Estimates for ideal, clean interfaces

Formula  Functional  Remark  Result
Pt (001) on a NaCl (001) (rock salt structure) substrate  ML-estimated r2SCAN+rVV10  this method failed a lab check: a work of adhesion's change between two substrates  interfacial cleavage energy 0.59 J m⁻²
P6/mmm MgB2(10-11) on Fm-3m SrCl2(111)  ML-estimated r2SCAN+rVV10  this method failed a lab check: work of separation  work of separation (WoS) 0.48 J m⁻²
hexagonal PdTe (0001) with a hexagonal Ti₅Si₃ (101̄0) overlayer  ML-estimated r2SCAN+rVV10  -  work of separation (WoS) 3.97 J m⁻²
hexagonal La (0001) with an orthorhombic ZrSi (001) overlayer  ML-estimated r2SCAN+rVV10  -  work of separation (WoS) 2.49 J m⁻²
tetragonal Zr₅Te₄ (110) with a cubic NbIr₃ (100) overlayer  ML-estimated r2SCAN+rVV10  -  work of separation (WoS) 2.76 J m⁻²
cubic NaH (100) with a cubic Co₂MnGe (110) overlayer  ML-estimated r2SCAN+rVV10  this method failed a lab check: work of separation  work of separation (WoS) 0.97 J m⁻²
orthorhombic YGe₃ (010) with a tetragonal WB (112) overlayer  ML-estimated r2SCAN+rVV10  -  work of separation (WoS) 2.92 J m⁻²
tetragonal CaZnF₄ (001) with a rhombohedral LaCuO₃ (011̄2) overlayer  ML-estimated r2SCAN+rVV10  this method failed a lab check: work of separation  work of separation (WoS) 1.36 J m⁻²
hexagonal YB₂ (101̄0) with an orthorhombic HfGe₂ (021) overlayer  ML-estimated r2SCAN+rVV10  -  work of separation (WoS) 3.37 J m⁻²
hexagonal NiAs (101̄0) with a trigonal Sc₂C (0001) overlayer  ML-estimated r2SCAN+rVV10  -  work of separation (WoS) 3.23 J m⁻²
cubic Na₂Se (111) with a hexagonal TaB₂ (0001) overlayer  ML-estimated r2SCAN+rVV10  this method failed a lab check: work of separation  work of separation (WoS) 0.62 J m⁻²
orthorhombic PdSe₂ (001) with a hexagonal VB₂ (101̄2) overlayer  ML-estimated r2SCAN+rVV10  this method failed a lab check: work of separation  work of separation (WoS) 2.26 J m⁻²
I4/mmm Pa(110) on Ccce AuSn4(010)  ML-estimated r2SCAN+rVV10  -  work of separation (WoS) 2.3 J m⁻²
cubic Ba₂MgWO₆ (110) with an orthorhombic BiInO₃ (100) overlayer  ML-estimated r2SCAN+rVV10  -  work of separation (WoS) 1.4 J m⁻²
R-3 ScCl3(0001) on P63/mmc MoS2(0001)  ML-estimated r2SCAN+rVV10  -  work of separation (WoS) 0.22 J m⁻²
Zn (0001) on a Hf-terminated SrHfO₃ (101) (orthorhombic perovskite structure) substrate  ML-estimated r2SCAN+rVV10  this method failed a lab check: a work of adhesion's change between two substrates  interfacial cleavage energy 0.83 J m⁻²
orthorhombic CoB (001) with a tetragonal MoB (001) overlayer  ML-estimated r2SCAN+rVV10  -  work of separation (WoS) 4.78 J m⁻²
cubic Au (100) with a cubic LuRh₂ (100) overlayer  ML-estimated r2SCAN+rVV10  -  work of separation (WoS) 3.6 J m⁻²
cubic BaZrO₃ (100) with a cubic LaH₂ (111) overlayer  ML-estimated r2SCAN+rVV10  this method failed a lab check: work of separation  work of separation (WoS) 0.99 J m⁻²
orthorhombic CoAsS (120) with a cubic Li₂S (110) overlayer  ML-estimated r2SCAN+rVV10  -  work of separation (WoS) 0.63 J m⁻²
Fm-3m Ca(110) on P63/mmc MoS2(0001)  ML-estimated r2SCAN+rVV10  this method failed a lab check: work of separation  work of separation (WoS) 1.27 J m⁻²
Sc (0001) on a Pd-terminated PdCoO₂ (0001) (delafossite structure) substrate  ML-estimated r2SCAN+rVV10  this method has passed no lab check, and failed one on pairs that react  interfacial cleavage energy 5.83 J m⁻²
rhombohedral LaAlO₃ (112̄0) with an orthorhombic Sb₂S₃ (101) overlayer  ML-estimated r2SCAN+rVV10  -  work of separation (WoS) 0.54 J m⁻²
cubic ThRh₃ (100) with a cubic Pt (110) overlayer  ML-estimated r2SCAN+rVV10  -  work of separation (WoS) 4.7 J m⁻²
cubic AlSb (110) with a cubic Cr₃Si (100) overlayer  ML-estimated r2SCAN+rVV10  this method failed a lab check: work of separation  work of separation (WoS) 2.28 J m⁻²
rhombohedral ScBO₃ (101̄4) with a cubic Ar (100) overlayer  ML-estimated r2SCAN+rVV10  -  work of separation (WoS) 0.15 J m⁻²
I4/mmm In(101) on P21/c LaVO4(010)  ML-estimated r2SCAN+rVV10  this method failed a lab check: work of separation  work of separation (WoS) 0.42 J m⁻²
cubic Ti₃InN (111) with a cubic Yb (111) overlayer  ML-estimated r2SCAN+rVV10  -  work of separation (WoS) 2.08 J m⁻²
hexagonal CaAgAs (101̄0) with a tetragonal AgYTe₂ (001) overlayer  ML-estimated r2SCAN+rVV10  -  work of separation (WoS) 1.07 J m⁻²
Pm-3m VIr3(110) on F-43m ThNiSn(110)  ML-estimated r2SCAN+rVV10  this method failed a lab check: work of separation  work of separation (WoS) 4.11 J m⁻²
tetragonal TiAl₃ (001) with an orthorhombic CuSe₂ (101) overlayer  ML-estimated r2SCAN+rVV10  -  work of separation (WoS) 2.73 J m⁻²
monoclinic TiO (201) with a cubic Pd₃Sn (110) overlayer  ML-estimated r2SCAN+rVV10  -  work of separation (WoS) 2.96 J m⁻²